Estimates from a network trained on simulations (not calculations)

ML-r²SCAN+rVV10 predicts that rubidium calcium fluoride (110) [Pm-3m] on antimony selenide (100) [Pnma] has an interface dipole Δ of -0.15 eV.
ML-r²SCAN+rVV10 gives P4/nmm SrTiN2(001) on C2/m AlNbO4(001) an interface dipole Δ of -1.87 eV.
ML-r²SCAN+rVV10 gives cesium peroxide (011) [Immm] on copper gallium sulfide (110) [I-42d] an interface dipole Δ of -2.40 eV.
ML-r²SCAN+rVV10 predicts that Fm-3m BaTe(100) on Pnnm OsP2(010) has an interface dipole Δ of -1.59 eV.
ML-r²SCAN+rVV10 predicts that zinc telluride (110) [F-43m] on TiPtGe(110) [F-43m] has an interface dipole Δ of -0.11 eV.
ML-r²SCAN+rVV10 gives silicon nitride (10-10) [P31c] on calcium tungstate (001) [I41/a] an interface dipole Δ of 1.38 eV.
ML-r²SCAN+rVV10 predicts that ScNiBi(110) [F-43m] on barium sulfide (100) [Fm-3m] has an interface dipole Δ of 1.78 eV.
ML-r²SCAN+rVV10 predicts that lithium chloride (100) [Fm-3m] on RbHoS2(10-14) [R-3m] has an interface dipole Δ of 0.27 eV.
ML-r²SCAN+rVV10 predicts that ruthenium(10-10) [P63/mmc] on arsenic triselenide (010) [P21/c] has an interface dipole Δ of -0.10 eV.
ML-r²SCAN+rVV10 predicts that P63/mmc InSe(0001) on R-3c LaAlO3(10-14), fit 2 has an interface dipole Δ of -0.08 eV.
ML-r²SCAN+rVV10 predicts that calcium tungstate (001) [I41/a] on Cu2MgSiS4(110) [Pmn21] has an interface dipole Δ of -0.49 eV.
ML-r²SCAN+rVV10 predicts that magnesium iodide (0001) [P-3m1] on actinium chloride (10-10) [P63/m] has an interface dipole Δ of -0.16 eV.
ML-r²SCAN+rVV10 gives YCu5(11-21) [P6/mmm] on boron phosphide (110) [F-43m] an interface dipole Δ of -1.60 eV.
ML-r²SCAN+rVV10 predicts that nickel(100) [Fm-3m] on silicon(100) [Fd-3m] has an interface dipole Δ of 0.19 eV.
ML-r²SCAN+rVV10 gives Ca5P3O12F(11-20) [P63/m] on scandium vanadate (101) [I41/amd] an interface dipole Δ of -0.37 eV.
ML-r²SCAN+rVV10 gives P4/nmm ThOS(001) on R-3m LaCuO2(01-12) an interface dipole Δ of 1.53 eV.
ML-r²SCAN+rVV10 predicts that praseodymium scandate (001) [Pnma] on rubidium iodate (11-20) [R3m] has an interface dipole Δ of 0.55 eV.
ML-r²SCAN+rVV10 predicts that rubidium bromide (100) [Fm-3m] on arsenic pentoxide (100) [P212121] has an interface dipole Δ of -1.32 eV.
ML-r²SCAN+rVV10 predicts that ditungsten boride (101) [I4/mcm] on magnesium antimonate (101) [P42/mnm] has an interface dipole Δ of -1.09 eV.
ML-r²SCAN+rVV10 gives HfIr3(111) [Pm-3m] on silicon(100) [Fd-3m], coincidence cell 4 an interface dipole Δ of 0.14 eV.
ML-r²SCAN+rVV10 predicts that yttrium dodecaboride (110) [Fm-3m] on zirconia(100) [P42/nmc] has an interface dipole Δ of 2.23 eV.
ML-r²SCAN+rVV10 gives osmium diphosphide (001) [Pnnm] on sodium sulfide (111) [Fm-3m] an interface dipole Δ of 2.69 eV.
ML-r²SCAN+rVV10 gives R3c BiAlO3(11-20) on P63/mmc BN(0001) an interface dipole Δ of -0.09 eV.
ML-r²SCAN+rVV10 gives F-43m InSb(100) on P42/nmc HfO2(101) an interface dipole Δ of 0.32 eV.